crystal & symmetry & case & method & surface energy σ [J/m2] \\
\hline
InZnRbAs$_{2}$ & I$\bar{4}$m2, no. 119 & (001) facet & ML-r2SCAN+rVV10 & 0.38 \\